Estimated by a model fitted to DFT

monoclinic HfO2, Te in place of one O atom paired with a F interstitial; estimated HSE06; fixed-charge binding energy (q = -1): 0.77 eV
bixbyite In2O3 (Ia-3), complex of Zn substituting for In and an extra, interstitial N atom; ML-estimated HSE06; binding energy (Fermi level at the host's own trapped hole's level): 1.14 eV
h-BN, nearest-neighbor pair of a Ni interstitial and Mg replacing a B atom; estimated HSE06; complex binding energy for total charge +1: 2.51 eV
zinc-blende InP, Ca_In-Mg_In pair; ML-estimated HSE06; charge-conserving binding energy for Ca_In(-1) + Mg_In(-1) + h⁺ → Ca_In–Mg_In(-1): -0.01 eV